# Estimates from a network trained on simulations for known or invented materials

Pt₂Ni₁₅Nb₂Ti₄Y (P4mm) was studied in ML-r²SCAN, where its plasma frequency equals 2.73 eV.

Within ML-HSE, V₄Cu₂LuLaO₁₆ (P1) is found to have a formation energy of -2.24 eV per atom.

Y₃Si₅ in contact with AlSb(110) was studied in ML-r²SCAN, where its interface energy equals 0.24 J/m².

A dilute solid solution of silicon in β-tungsten was studied in ML-r²SCAN, where its heat of solution from its element equals 0.19 eV.

Within ML-r²SCAN, crystalline Mo3ZrN4 on amorphous HfSiO4 (remark: a learned potential made the glass) is found to have a unrelaxed work of separation of 1.36 J/m².

Within an ML model of the study of adsorption in HSE06+D4 (starting from r²SCAN's structures), the Hg₂AgAlLi₃ (10-10) surface (P6₃) is found to have an adsorption energy of S by HSE06+D4 of -1.98 eV.

the Rb₂CsB₆O₁₀Br (010) surface (Cm) was studied in ML-r²SCAN, where its ionization energy equals 5.88 eV.

the Pd₂BaGe₂ (001) surface (I4/mmm) was studied in ML-r²SCAN, where its work function equals 1.40 eV.

Ga3Co10Pt5Rh3 (I4/mmm) was studied in ML-r²SCAN, where its bulk modulus equals 210 GPa.

amorphous In44Al28Ga17Si11 oxide was studied in ML-r²SCAN+rVV10 (remark: a learned potential made the glass), where its Young's modulus equals 110 GPa.

Within ML-r²SCAN+U, V₄HgO₁₀ (C2/m) is found to have a plasma frequency of 1.24 eV.

Cr₂SnS₄ (Fd-3m) was studied in ML-r²SCAN, where its estimated band gap equals 0.00 eV.

ZnAgO₂ (P6₃/mmc) was studied in ML-GGA-PBEsol, where its phonon-limited resistivity at 300 K equals 32.2 μΩ cm.

1L-MoSSe (S side down) in contact with Tl(0001) was studied in ML-r²SCAN+rVV10 with HSE06 band edges (remark: this method failed a lab check), where its electron barrier equals 0.17 eV.

PAsTe₃ (P2₁/m) was studied in ML-r²SCAN+rVV10, where its shear modulus equals 13.7 GPa.

Within ML-r²SCAN0, Ba₂HgBi₂O₆ (Pm) is found to have a static dielectric constant of 15.7.

Within ML-HSE, amorphous Si87Y13 oxide (remark: a learned potential made the glass) is found to have an estimated gap with tail states of 6.09 eV.

Pnnm PtO2(100) on R-3c Al2O3(0001) was studied in ML-r²SCAN+rVV10 (remark: this method failed a lab check), where its work of separation equals 1.30 J/m².

the In₁₅Cr₂ScCa₁₂N₆ (103) surface (P4/mmm) was studied in ML-r²SCAN, where its adsorption energy of O by r2SCAN equals -1.82 eV.

Within ML-r²SCAN, ZrC₆N₆ (P3) (remark: without LO-TO splitting) is found to have a highest zone-center phonon of 2416 cm⁻¹.

The (100) surface of Cu3Ge2 (Cmcm) was studied in ML-RPBE, where its adsorption energy of H by RPBE equals 0.13 eV.

Within ML-r²SCAN, amorphous Si70La18Sc12 oxynitride with 20% N (remark: a learned potential made the glass) is found to have an estimated gap with tail states of 3.49 eV.

Ba₅Ge₃ (P6₃/mcm) was studied in ML-r²SCAN+rVV10, quasi-harmonic to first order, where its mean linear thermal expansion at 300 K by r2SCAN equals 16.9 10⁻⁶/K.

Within ML-r²SCAN+rVV10, 1L-TiS₃ in contact with TaSe₂ is found to have a unrelaxed work of separation of 0.29 J/m².